Surrogate-model predictions for materials that may not exist (not first-principles results).

ML-r2SCAN predicts that Li3MgMnN3 (space group R-3) has an elastic shear modulus of 77 GPa.
ML-r2SCAN predicts that the (113) surface plane of Ni2Th13O24 (space group P4/mmm) has a r2SCAN Ead(OH) of -1.93 eV.
ML-r2SCAN and r2SCAN+rVV10 predicts that Si6H6PbCl2P2O (space group Pc) has an ε(0) of 7.2.
ML-HSE06 predicts that Li2Al3InGe2S10 (space group Amm2) has a predicted energy band gap of 3.11 eV.
ML-HSE06 + SOC predicts that the interface of InxGa1−xAs (x = 0.5) with In0.375Al0.0625Ga0.5625As0.625P0.375, strained to GaAs (001) (remark: this method failed a lab check) has a conduction band offset Ec(In0.375Al0.0625Ga0.5625As0.625P0.375) − Ec(In0.5Ga0.5As) of 0.31 eV.
ML-r2SCAN gives amorphous SiO2/HfO2 with an oxide layer of 50% Tb and 50% V (remark: a learned potential made the glass; this method failed a lab check; the HfO2 is largely crystalline) a Vth shift of -0.234 V.
ML-HSE06 + SOC gives the interface of HgxMg1−xS (x = 0.0625) with InxAl1−xP (x = 0.125), strained to GaP0.9375Sb0.0625 (001) (remark: this method failed a lab check) a conduction band offset Ec(In0.125Al0.875P) − Ec(Hg0.0625Mg0.9375S) of -0.19 eV.
ML-r2SCAN+rVV10 with HSE06 band edges predicts that an orthorhombic SrV2O6 (001)/stannite Cu2CdGeTe4 (001) heterostructure has a valence band offset Ev(SrV2O6) − Ev(Cu2CdGeTe4) of -3.51 eV.